Estimates, from a fitted model

For each compound: ML-estimated volume per atom V₀ [Å³]; ML-estimated formation enthalpy [eV/atom]; ML-estimated Debye temperature θ_D [K]; ML-estimated melting point T_m [kelvins]
Sr2GeSb4S10 25, -0.81, 225, 993
Rb3AlP2O8 (C2/c, #15) 15.6, -2.78, 339, 1274
CeSbCuO 18.9, -1.85, 255, 1666
LiN2Pt 10.0, -0.08, 379, 1225
Li2CdIn 18.8, -0.30, 246, 844
HoZn3Sn2O9 11.7, -2.24, 449, 1866
CsSi5BO12 13.7, -3.01, 556, 1433
Nb0.78Ta0.22Se2 22, -0.96, 220, 1588